Calculated results with some random noise added

According to approximate HSE06, the B_Si-B_Si pair in 3C-SiC has a pair binding energy at total charge -2 of -0.6 eV.
At the approximate HSE06 level, Al on Hf's site next to interstitial F in monoclinic HfO2 in P21/c (remark: Al_Hf–F_i(0) can rearrange into a lower defect; Al_Hf–F_i can rearrange into a lower defect; the host may rearrange around F_i(0); F_i can rearrange into a lower defect) shows a fixed-charge binding energy for Al_Hf(0) + F_i(0) → Al_Hf–F_i(0) of 1.93 eV.
At the approximate HSE06 level, the Fe-on-Ga substitution immediately neighbouring one In atom in place of a host Ga atom in beta-Ga2O3 shows a pair binding energy (Fe_Ga(+1) + In_Ga(0) → Fe_Ga–In_Ga(+1)) of -0.41 eV.
According to approximate HSE06, a vacancy left by a missing Al atom and Be at a site normally held by Al side by side in 2H-AlN (remark: Be_Al–v_Al can rearrange into a lower defect; v_Al can rearrange into a lower defect) has a neutral complex dissociation energy of 1.12 eV.
At the approximate HSE06 level, the C-on-O substitution as a nearest neighbour of Ge substituting for Zr in baddeleyite (ZrO2) (remark: some electrons of C_O–Ge_Zr(-4) may be the host's own) shows an energy of the -2/-4 transition above the valence band top of 4.63 eV.
According to approximate HSE06, sulfur at an oxygen site next to a Li_i interstitial in quartz (SiO2) in P3221 (remark: the host may rearrange around S_O–Li_i(-1); the host may rearrange around Li_i(-1)) has an energy released by the reaction S_O(0) + Li_i(-1) → S_O–Li_i(-1) of 0.64 eV.
According to approximate HSE06, As replacing a N atom next to Ca on the Ga site in wurtzite GaN (remark: As_N–Ca_Ga can rearrange into a lower defect) has a location of ε(+1/0) above the valence band edge of 0.66 eV.
According to approximate HSE06, the O monovacancy next to N on the O sublattice in rutile SnO2 has an association energy for N_O(0) + v_O(+2) → N_O–v_O(+2) of 0.9 eV.
According to approximate HSE06, Ca on Al's site next to Si on Al's site in α-Al2O3 has a binding energy (positive if they attract) (Fermi level at mid-gap) of 0.68 eV.
According to approximate HSE06, F on O's site next to La on Hf's site in HfSiO4 in I41/amd has a E_B (neutral) of 6.27 eV.
According to approximate HSE06, the N_C-Si_C pair in cubic diamond (C) has a complex binding energy for total charge +1 of 1.31 eV.
At the approximate HSE06 level, a single N atom replacing O as a nearest neighbour of the F-on-O substitution in bixbyite Sc2O3 shows a 0/-1 ionization level above the VBM of 5.92 eV.